None of the values below was calculated or measured; each is a machine-learned estimate of what the named method would yield. Some random noise has been added.

Result for interstitial Co at the interface that Ge(111) forms with Cr (bcc) (remark: an idealized interface), ML-r2SCAN level, minimum segregation energy (interface minus semiconductor interior, at the most favourable site): about -2.0 eV.
Evaluating the binding energy (positive if they attract) (between neutral defects) for substitutional C on the Si site paired with substitutional B on the Ge site in zincblende Si0.5Ge0.5 (alloy with ordered site occupancy) with ML-HSE06 gives about -0.7 eV.
The ML-r2SCAN data give the relaxed work of separation for the Ta(110)/FeB-type TiB(101) junction incorporating 1.3e15 atoms/cm² of B (remark: not checked against measurements) as 4.89 J m-2.
At the ML-r2SCAN level, the dopant segregation energy for Ga occupying one Ge site at the junction of Ni3Si (Cu3Au type) and Ge(001) (remark: an idealized interface) is -0.3 eV.
For Mg occupying one Si site placed at the Zr6FeAl2-on-Si(001) interface (remark: an idealized interface), the best-site segregation energy (interface minus semiconductor interior) expected from ML-r2SCAN is -3.1 eV.
Checked the ML-HSE06 binding energy E$_b$ for neutral defects (energy cost of separating the pair) for S on Se's site next to interstitial F in zinc-blende ZnSe (F-43m) and got 0.5 eV.
Going by ML-r2SCAN, the interfacial segregation energy (energy at the preferred interface site, taking the semiconductor interior as zero) for substitutional Te at the interface of SiGe(001) with an overlayer of Cr (remark: an idealized interface) should be -2.0 eV.
When a single Ni interstitial at the interface of Sn (white tin) on Si(001) (remark: an idealized interface) is treated with ML-r2SCAN, the interface segregation energy (lowest-energy interface site minus semiconductor bulk site) is -0.8 eV.
For the complex formed by a S interstitial and a Bi dopant on an O site in ferroelectric orthorhombic hafnium dioxide, the binding energy (positive if they attract) (between neutral defects) at the ML-HSE06 level of theory is 1.36 eV.
System: the B interstitial at the interface of Ge(001) with an overlayer of VNi2 (relaxed from COD 1523674) (remark: an idealized interface); functional: ML-r2SCAN; segregation energy (energy change on moving the dopant from inside the semiconductor to its most stable interface site): -3.0 eV.
The ML-r2SCAN interface segregation energy (referenced to the dopant inside the semiconductor, negative if the best interface site attracts it) for substitutional As on the Ge site at the plane of contact between Sc and Ge(001) (remark: an idealized interface) is -1.1 eV.
